β-Ga2O3(100)/TiAl3 interface
functional: ML-r²SCAN with HSE06 band edges
remark: this method failed a lab check
n-type SBH: 0.01 eV

ZnS(001)/AuCu interface
functional: ML-r²SCAN
interface energy E_int: 0.99 J m⁻²

V9Sb7O32 (P-1)
functional: ML-r²SCAN+U and HSE06
optical dielectric constant: 5.17

K3VO3S (P21/m), F on O's site, in the growth that favours it most
functional: ML-r²SCAN with HSE06 band edges
remark: further charges may be stable
defect formation enthalpy with the Fermi energy at midgap: 0.81 eV

PtAsO2Br (P-31c, #163)
functional: ML-r²SCAN+rVV10
effective mass of electrons: 0.89 m₀

a-Hf0.55Nb0.45O1.02N0.8
functional: ML-r²SCAN
remark: a learned potential made the glass
static dielectric constant: 27.2

a-La2O3–SiO2–Ta2O5 (45.8 mol% La2O3, 47.3 mol% SiO2, 6.9 mol% Ta2O5)
functional: ML-HSE
remark: a learned potential made the glass
predicted Eg (with band tails): 5.41 eV

Fd-3m MgRh2O4(110) grown on P4_2/mnm SnO2(100), fit 2
functional: ML-r²SCAN+rVV10 with HSE06 band edges
valence band offset ΔEv (positive if lower in the substrate): 1.81 eV

Ni(111) on ZnF2(100) (rutile structure)
functional: ML-r²SCAN+rVV10 with HSE06 band edges
n-type SBH: 1.87 eV

Zr4Sc5Pd7S6 (P3m1)
functional: ML-r²SCAN
remark: without LO-TO splitting
highest-frequency Γ mode without LO–TO splitting: 350 cm^-1

CuSc2O4 (Cmcm, #63), (130) surface plane
functional: an ML model of the study of adsorption in HSE06+D4 (starting from r²SCAN's structures)
adsorption energy of fluorine from HSE06 with the D4 dispersion correction: 0.28 eV

Ni6RhCu (P4/nmm, #129)
functional: ML-r²SCAN
shear modulus of elasticity: 97 GPa